Approximate values: calculated results with some random noise added.

The upper-bound migration barrier for 3D percolation obtained with approximate r2SCAN meta-GGA for Ni_{i} migration in FOY (R-3m, rhombohedral, +2 charge state, unpaired electrons: 2) (remark: In r2SCAN the search met a form with two or more host atoms on other elements' sites, 2.5 eV under the path's top) is about 3.40 eV.
For the Mn–vacancy pair moving on the Zr sublattice in NZr (Fm-3m, rock-salt) (remark: The lowest form has the vacancy as far from the guest as the definition allows, so they may repel, and be kept together only by the definition), we find the approximate r2SCAN meta-GGA barrier to long-range migration in three dimensions to be 3.6 eV.
Method: approximate r2SCAN meta-GGA; property: barrier to long-range migration in three dimensions; structure: Sb_{i} migration in GaP (F-43m, zinc-blende, -1 charge state); value: 2.14 eV.
Applied to the H–Al complex (H_{i}–Al_{C}) in C (Fd-3m), approximate HSE06 hybrid DFT gives the association energy for neutral defects (energy released on pairing) as 3.3 eV.
Approximate r²SCAN+rVV10 with HSE06 band edges predicts the valence band offset Ev(SiH) − Ev(MoSe2) for a MoSe2/SiH heterobilayer (remark: this method failed a lab check: barrier for holes) to be about -0.16 eV.
Question: For C migration by the interstitial mechanism in NiSi (Pnma, orthorhombic), what is the E_mig along [1 0 0] in approximate r2SCAN meta-GGA? Answer: 0.6 eV.
Note on P in place of Ge or Si at the interface of Si0.5Ge0.5 on Ge(001) (1.55×10¹⁴ per cm²) (remark: the alloy is an ordered stand-in): interfacial segregation energy (Ge bulk reference) with approximate HSE06 hybrid DFT is -0.2 eV.
